formula, functional, remark, work of interfacial separation per unit area [J/m2]
Nb(110)/Si-terminated Ti₃SiC₂(0001) (312 MAX type) interface, ML-r²SCAN+rVV10, this method failed a lab check, 4.81
CuZn(110)/Ni₂Si(101) (Co2Si type) interface, ML-r²SCAN+rVV10, this method failed a lab check, 3.24
Ag(001)/ZrC(001) (rock salt type) interface, ML-r²SCAN+rVV10, this method failed a lab check, 1.67
Fe(110) on SrF2(110) (fluorite structure), ML-r²SCAN+rVV10, this method failed a lab check, 0.61
Pb(001)/BaO(110) (rock salt type) interface, ML-r²SCAN+rVV10, this method failed a lab check, 0.84
Nb(110)/Hf-terminated HfB₂(0001) (aluminium diboride type) interface, ML-r²SCAN+rVV10, this method failed a lab check, 4.55
Rh(111)/HfGeO₄(001) (scheelite type) interface, ML-r²SCAN+rVV10, this method failed a lab check, 1.35
Ir(001) on NbN(001) (rock salt structure), ML-r²SCAN+rVV10, this method failed a lab check, 3.98
Co(0001)/LiF(001) (rock salt type) interface, ML-r²SCAN+rVV10, this method failed a lab check, 0.38
Cd(0001)/LaInO₃(100) (orthorhombic perovskite type) interface, ML-r²SCAN+rVV10, this method failed a lab check, 0.80
Al(001) on LaPO4(010) (monazite structure), ML-r²SCAN+rVV10, this method failed a lab check, 0.48
Os(0001)/CaMoO₄(112) (scheelite type) interface, ML-r²SCAN+rVV10, this method failed a lab check, 0.99
Ir(001)/Ga₂O₃(010) (β-gallia structure) interface, ML-r²SCAN+rVV10, this method failed a lab check, 2.51
CuZn(110)/Ta₂C(0001) (anti-CdI2 type) interface, ML-r²SCAN+rVV10, this method failed a lab check, 4.19
Na(110)/HfSi₂(111) (C49 type) interface, ML-r²SCAN+rVV10, this method failed a lab check, 1.13
Bi(0001) on PtCoO2(11−20) (delafossite structure), ML-r²SCAN+rVV10, this method failed a lab check, 1.10
Pb(001) on Na2O(110) (antifluorite structure), ML-r²SCAN+rVV10, this method failed a lab check, 0.70
AgMg(110) on GeO2(0001) (quartz structure), ML-r²SCAN+rVV10, this method failed a lab check, 0.72
NiAl(110)/TiO₂(101) (rutile structure) interface, ML-r²SCAN+rVV10, this method failed a lab check, 1.20
Zr(0001)/TiAl-terminated Ti₃AlN(001) (antiperovskite type) interface, ML-r²SCAN+rVV10, this method failed a lab check, 3.23
Os(0001)/SiC(112̄0) (4H structure) interface, ML-r²SCAN+rVV10, this method failed a lab check, 3.54
Rh(001)/C-terminated MoC(0001) (tungsten carbide type) interface, ML-r²SCAN+rVV10, this method failed a lab check, 6.28
Ag(001)/Nb₂O₅(110) (B-type pentoxide type) interface, ML-r²SCAN+rVV10, this method failed a lab check, 0.77
Au(001)/V-terminated V₂AlC(0001) (211 MAX type) interface, ML-r²SCAN+rVV10, this method failed a lab check, 4.33
Fe(110)/Zr-terminated SrZrO₃(010) (orthorhombic perovskite type) interface, ML-r²SCAN+rVV10, this method failed a lab check, 1.66
Ce(111)/N-terminated Ti₃AlN(111) (antiperovskite type) interface, ML-r²SCAN+rVV10, this method failed a lab check, 3.16
Re(0001) on Al-ended Ti2AlC(0001) (211 MAX structure), ML-r²SCAN+rVV10, this method failed a lab check, 4.24
Ir(111)/Al-terminated Ti₂AlN(0001) (211 MAX type) interface, ML-r²SCAN+rVV10, this method failed a lab check, 5.01
Fe(110) on SrO-ended SrTiO3(001) (cubic perovskite structure), ML-r²SCAN+rVV10, this method failed a lab check, 1.09
Tl(0001) on Ta-ended Ta2N(10−11) (ε-Fe2N structure), ML-r²SCAN+rVV10, this method failed a lab check, 2.44
Rh(001) on VB(111) (CrB structure), ML-r²SCAN+rVV10, this method failed a lab check, 5.50
Ni(001)/N-terminated Ti₃AlN(001) (antiperovskite type) interface, ML-r²SCAN+rVV10, this method failed a lab check, 4.00